Estimates, from a fitted model

ML-estimated a lattice parameter [Å]:
NaVCl6 (R-3): 6.9
SrCoP (No. 198): 5.54
Ce₄Se₂S₃O₇ (No. 141): 6.5
Cu₆Hg₃Ga₄P₁₂ (No. 146): 6.6
NaAlCu₂ (No. 225): 6.17
Na₃SBr (No. 221): 4.87
MoTiGa (No. 194): 4.67
Ir0.9Re0.1 (Fm-3m): 6.5